These calculated values have been blurred a little, so none is exact

Compound, Space group, Case, Method, Remark, Result
alpha-Al2O3, "R-3c, #167", (Zr_{Al}–H_{i}) defect complex, approximate HSE06, -, association energy for Zr_{Al}^+1 + H_{i}^-1 → (Zr_{Al}–H_{i})^0 (energy released on pairing) 2.61 eV
monoclinic ordered Hf0.5Zr0.5O2, "Pc, #7", "(Al_{Zr}–W_{Hf}) defect complex, an ordered alloy", approximate HSE06, some electrons of Al_Zr–W_Hf(-4) may be the host's own; some electrons of W_Hf(-3) may be the host's own, association energy for Al_{Zr}^-1 + W_{Hf}^-3 → (Al_{Zr}–W_{Hf})^-4 (energy released on pairing) 0.36 eV
zinc-blende CdTe, "F-43m, #216", (P_{Te}–V_{Te}) defect complex, approximate HSE06, -, association energy for neutral pair from neutral constituents (energy released on pairing) 1.4 eV
h-BN, -, (B_{N}–C_{N}) defect complex, approximate HSE06, B_N(+1) may not be converged, association energy for B_{N}^+1 + C_{N}^0 → (B_{N}–C_{N})^+1 (energy released on pairing) 1.49 eV
α-GaN, -, (B_{Ga}–O_{N}) defect complex, approximate HSE06, -, association energy for E_F = E_v + E_g/2 (energy released on pairing) 0.65 eV
β-N4Si3, -, (V_{N}–V_{Si}) defect complex, approximate HSE06, v_Si can rearrange into a lower defect, association energy for V_{N}^+1 + V_{Si}^-2 → (V_{N}–V_{Si})^-1 (energy released on pairing) 3.85 eV
beta-Ga2O3, C2/m, Be on Ga's site next to Li on Ga's site, approximate HSE06, the host may rearrange around Be_Ga–Li_Ga(+2), association energy for Fermi level at the host's own trapped hole's level (energy released on pairing) 0.65 eV
cubic AsGa, -, (Mg_{Ga}–Se_{As}) defect complex, approximate HSE06, -, "association energy for p-type limit, E_F = E_v (energy released on pairing) 0.46 eV"
alpha-quartz GeO2, "P3121, #152", (Hf_{Ge}–Si_{Ge}) defect complex, approximate HSE06, -, association energy for Hf_{Ge}^+1 + Si_{Ge}^0 → (Hf_{Ge}–Si_{Ge})^+1 (energy released on pairing) 0.17 eV
zinc-blende InP, -, (N_{P}–Zn_{In}) defect complex, approximate HSE06, -, association energy for neutral pair from neutral constituents (energy released on pairing) 0.17 eV
4H-SiC, P63mc, B on Si's site next to Mg on Si's site, approximate HSE06, B_Si–Mg_Si can rearrange into a lower defect, association energy for B_{Si}^-1 + Mg_{Si}^0 → (B_{Si}–Mg_{Si})^-1 (energy released on pairing) 0.4 eV
cubic O3Y2, -, (H_{i}–H_{i}) defect complex, approximate HSE06, -, association energy for H_{i}^-1 + H_{i}^-1 → (H_{i}–H_{i})^-2 (energy released on pairing) -0.61 eV